A fitted model's guesses for real and hypothetical materials.

We ran ML-DFT-r2SCAN on a ScCu2Ga/AlGaSb2(110) Schottky contact and found that its interfacial energy is 0.28 J/m^2. We ran ML-DFT-r2SCAN on an YSb/GaN(10-10) Schottky contact and found that its interfacial energy is 0.85 J/m^2. When Mg2Er on Cd2SeTe(001) is calculated with ML-DFT-r2SCAN, the interfacial energy is -1.32 J/m^2. When CaBi2 on GaP(110) is calculated with ML-DFT-r2SCAN, the interfacial energy is 0.18 J/m^2. When IrTe2 on α-Ga2O3(0001) is calculated with ML-DFT-r2SCAN, the interfacial energy is 1.36 J/m^2. We ran ML-DFT-r2SCAN on a TaPd2/ZnSe(110) Schottky contact and found that its interfacial energy is 1.05 J/m^2. We ran ML-DFT-r2SCAN on a CaSi/diamond(111) Schottky contact and found that its interfacial energy is 3.15 J/m^2. When a Tm/AlGaSb2(001) Schottky contact is calculated with ML-DFT-r2SCAN, the interfacial energy is -2.05 J/m^2. We ran ML-DFT-r2SCAN on WIr on ZnO(000-1) and found that its interfacial energy is 1.88 J/m^2. We ran ML-DFT-r2SCAN on a Gd/AlN(10-10) Schottky contact and found that its interfacial energy is 0.36 J/m^2. We ran ML-DFT-r2SCAN on a Mo3Ga/GaN(000-1) Schottky contact and found that its interfacial energy is 1.91 J/m^2. We ran ML-DFT-r2SCAN on a TiPt3/H-terminated diamond(111) Schottky contact and found that its interfacial energy is 0.80 J/m^2. When a PtSn4/Ge(111) Schottky contact is calculated with ML-DFT-r2SCAN, the interfacial energy is 0.56 J/m^2. We ran ML-DFT-r2SCAN on a Ti3Cu4/AlN(0001) Schottky contact and found that its interfacial energy is 1.79 J/m^2. We ran ML-DFT-r2SCAN on a CaSi/AlN(000-1) Schottky contact and found that its interfacial energy is 1.65 J/m^2. We ran ML-DFT-r2SCAN on an IrGa/β-Ga2O3(001) Schottky contact and found that its interfacial energy is 1.05 J/m^2. We ran ML-DFT-r2SCAN on an Ag3In/ZnO(0001) Schottky contact and found that its interfacial energy is 0.82 J/m^2. When a Ca5Au2/AlGaAs2(110) Schottky contact is calculated with ML-DFT-r2SCAN, the interfacial energy is -1.01 J/m^2. When TiRu on In2AsP(001) is calculated with ML-DFT-r2SCAN, the interfacial energy is 0.68 J/m^2. When ZrVSi on β-Ga2O3(100) is calculated with ML-DFT-r2SCAN, the interfacial energy is -1.83 J/m^2. We ran ML-DFT-r2SCAN on a TiB2/AlN(000-1) Schottky contact and found that its interfacial energy is 2.42 J/m^2. We ran ML-DFT-r2SCAN on a ScIr/ZnO(0001) Schottky contact and found that its interfacial energy is -1.89 J/m^2. When a PtSn/Si(111) Schottky contact, with segregated S is calculated with ML-DFT-r2SCAN, the interfacial energy is 0.22 J/m^2. We ran ML-DFT-r2SCAN on a Zr2Ga/SiGe(110) Schottky contact and found that its interfacial energy is -0.14 J/m^2.